Estimated by a model fitted to DFT

We ran ML-HSE06 on the V_Ce-Sn_Ce complex in ceria (CeO2) and found that its binding energy of the complex (energy released on pairing) for (Sn_Ce-V_Ce)^× formed from Sn_Ce^× + V_Ce^× is 0.5 eV.

We ran surrogate r²SCAN on diffusion of interstitial carbon in orthorhombic Si2N2O (charge state 0) and found that its migration barrier is 2.09 eV.

We ran ML-predicted HSE06 on the Be_C-Be_C complex in C (Fd-3m) and found that its binding energy of the complex (energy released on pairing) for (Be_C-Be_C)′′′ formed from Be_C′′ + Be_C′ is -1.48 eV.

We ran surrogate HSE06 on Hf on Zr's site next to W on Zr's site in monoclinic ZrO2 (P21/c) (remark: shallow levels aren't counted) and found that its acceptor ionization energy (0/−) is 4.83 eV.

We ran estimated HSE06 on the O_i-F_i complex in bixbyite In2O3 and found that its binding energy of the complex (energy released on pairing) for (F_i-O_i)^• formed from F_i^× + O_i^• is 0.77 eV.

When I on O's site next to interstitial Cr in monoclinic HfO2 (P21/c) is calculated with estimated HSE06, the binding energy of the complex (energy released on pairing) for (I_O-Cr_i)^••• formed from I_O^• + Cr_i^•• is -0.03 eV.

When the Se_Si-Pd_Si complex in diamond cubic Si (Fd-3m) is calculated with estimated HSE06 (remark: shallow levels aren't counted), the ε(+/0) − E_v is 0.71 eV.

We ran estimated HSE06 on Sc on Ga's site next to Sr on Ga's site in CuAu-I ordered InGaAs2 (P-4m2) (an ordered alloy) (remark: shallow levels aren't counted) and found that its acceptor ionization energy (0/−) is 0.09 eV.

When the N_i-Li_Ga complex in zinc-blende GaAs is calculated with surrogate HSE06, the binding energy of the complex (energy released on pairing) for (Li_Ga-N_i)′ formed from Li_Ga′′ + N_i^• is 1.36 eV.

We ran surrogate HSE06 on Cu on Sc's site next to I on O's site in cubic Sc2O3 (Ia-3) and found that its binding energy of the complex (energy released on pairing) for (Cu_Sc-I_O)^•••• formed from Cu_Sc^• + I_O^••• is 1.58 eV.

We ran surrogate HSE06 on I on O's site next to Ti on Al's site in alpha-Al2O3 (R-3c) (remark: shallow levels aren't counted) and found that its ε(2+/+) − E_v is 3.61 eV.

We ran ML-estimated HSE06 on interstitial F next to interstitial O in alpha-quartz SiO2 (P3221) and found that its binding energy of the complex (energy released on pairing) for (F_i-O_i)^× formed from F_i^× + O_i^× is 1.91 eV.

We ran estimated r²SCAN on diffusion of interstitial molybdenum in zinc-blende ZnS (charge state +3) and found that its migration barrier is 1.36 eV.

When diffusion of interstitial titanium in rhombohedral YOF (charge state 0) is calculated with ML-r²SCAN, the migration barrier is 1.51 eV.

We ran surrogate r²SCAN on Ga migration by the interstitial mechanism in CaF2 (Fm-3m) (fluorite-type, charge +3) and found that its migration barrier is 1.96 eV.

When the Hf_Ga-Hf_Ga complex in beta-Ga2O3 (C2/m) is calculated with ML-predicted HSE06, the binding energy of the complex (energy released on pairing) for Fermi level at the host's own trapped hole's level is -0.32 eV.

We ran estimated HSE06 on the Ni_i-V_O complex in cubic Y2O3 and found that its binding energy of the complex (energy released on pairing) for (V_O-Ni_i)^•• formed from V_O^• + Ni_i^• is 0.54 eV.

When the Cr_i-F_N complex in hexagonal BN is calculated with ML-estimated HSE06, the binding energy of the complex (energy released on pairing) for (F_N-Cr_i)^• formed from F_N^× + Cr_i^• is 1.66 eV.

When diffusion of interstitial molybdenum in 3C-SiC (charge state +3) is calculated with estimated r²SCAN, the migration barrier is 2.75 eV.

When diffusion of interstitial arsenic in rhombohedral LaAlO3 (charge state +3) is calculated with ML-predicted r²SCAN, the migration barrier is 2 eV.

We ran estimated HSE06 on the C_N-Be_Si complex in β-Si3N4 and found that its binding energy of the complex (energy released on pairing) for (Be_Si-C_N)^× formed from Be_Si′ + C_N^• is 1.7 eV.

When In on Si's site next to a vacancy of Si in zinc-blende SiGe (F-43m) (an ordered alloy) is calculated with ML-predicted HSE06 (remark: shallow levels aren't counted), the acceptor ionization energy (0/−) is 0.36 eV.

We ran surrogate HSE06 on the Re_Hf-N_O complex in ordered Hf0.5Zr0.5O2 (Pc) (ordered arrangement of the alloy atoms) and found that its binding energy of the complex (energy released on pairing) for (N_O-Re_Hf)^•• formed from N_O′ + Re_Hf^••• is 1.75 eV.

When the Ta_Zn-P_O complex in InGaZnO4 (P2/m) (ordered arrangement of the alloy atoms) is calculated with ML-predicted HSE06 (remark: shallow levels aren't counted), the ε(2+/+) − E_v is 2.82 eV.

When Ca on Ga's site next to interstitial Cl in wurtzite GaN (P63mc) is calculated with ML-estimated HSE06 (remark: shallow levels aren't counted), the acceptor ionization energy (0/−) is 2.78 eV.

We ran ML-estimated r²SCAN on vacancy-assisted diffusion of substitutional ruthenium on germanium sites in diamond-cubic Ge (charge state +2) and found that its migration barrier is 1.67 eV.

When the K_i-Si_W complex in tungstenite (WS2) (P63/mmc) is calculated with estimated HSE06, the binding energy of the complex (energy released on pairing) for neutral pair from neutral constituents is 1.89 eV.

We ran ML-predicted r²SCAN on diffusion of interstitial tin in orthorhombic YF3 (charge state 0) and found that its migration barrier is 0.7 eV.

When the Be_i-Se_N complex in w-AlN is calculated with estimated HSE06 (remark: shallow levels aren't counted), the ε(+/0) − E_v is 5.13 eV.

We ran ML-estimated HSE06 on the Ni_i-Cr_i complex in wurtzite ZnO and found that its binding energy of the complex (energy released on pairing) for neutral pair from neutral constituents is 0.44 eV.

When vacancy-assisted diffusion of substitutional selenium on tantalum sites in bcc Ta is calculated with estimated r²SCAN, the migration barrier is 1.1 eV.

We ran surrogate HSE06 on Al on Ga's site next to Nb on Ga's site in zinc-blende GaP (F-43m) and found that its binding energy of the complex (energy released on pairing) for (Al_Ga-Nb_Ga)′ formed from Al_Ga^× + Nb_Ga′ is 0.04 eV.